Estimated by a model fitted to DFT

- monoclinic HfO2 (space group P21/c), Ca-on-Hf substitution paired with Li occupying one Hf site at nearest-neighbour distance: surrogate HSE06 binding energy with pair and constituents neutral 1.25 eV
- ZrO2 (space group P21/c), chromium migration by the interstitial mechanism, monoclinic, charge +2: ML-estimated r2SCAN kinetic barrier to long-range diffusion 2.72 eV
- theta-Al2O3, nearest-neighbour pair of interstitial C and Ga substituting for Al: surrogate HSE06 (remark: shallow levels aren't counted) +3/+2 ionization level above the VBM 0.48 eV
- 4H-SiC, F_C-Ti_C pair: estimated HSE06 (remark: shallow levels aren't counted) transition level above valence band (+1/0) 2.46 eV
- quartz (SiO2) (space group P3221), one Si atom in an interstitial position paired with one S atom in place of a host O atom at nearest-neighbour distance: ML-estimated HSE06 binding energy of the complex formed via S_O(+1) + Si_i(+2) → S_O–Si_i(+3) -0.89 eV